Estimates, from a fitted model

# ML-estimated Poisson ratio; ML-estimated Debye temperature Θ_D [K]; ML-estimated formation enthalpy [eV/at.]
LaPr2NbO7, 0.27 407 -3.56
Sm2Re2O7, 0.30 433 -2.69
Mg1.3H2Sn1.7, 0.28 271 -0.08
Ni4Ag3, 0.34 303 0.11
cubic GdSi0.22Rh3C0.78 (Pm-3m, #221), 0.33 323 -0.63
AuAl0.4In0.6, 0.37 180 -0.32
RbInSe, 0.28 157 -0.83
RuNi3W2, 0.31 409 -0.08
SnCd, 0.42 132 -0.01
DyH3 (dysprosium trihydride), 0.23 428 -0.63
Si0.97Sn0.03C4N4H10, 0.28 301 -0.11
Al3HoGa4O12, 0.29 633 -2.93
H6C3O0.2S0.8N2, 0.30 300 -0.05
cubic Eu0.9La0.1 (Im-3m, #229), 0.20 121 -0.10
Ni0.9Ir0.1, 0.31 420 -0.01
Ta2AlB2, 0.21 518 -0.65